Approximate values from a learned model for known or invented materials:

formula, theory, interface energy E_int [J m-2]
titanium/beryllium telluride (001) metal-semiconductor junction, ML-r²SCAN, 0.1
Ti on InGaAs2(110), ML-r²SCAN, -1.1
HfW2/Ga2AsSb(110) metal-semiconductor junction, ML-r²SCAN, 0.6
ScAg on F-terminated diamond(110), ML-r²SCAN, -5.1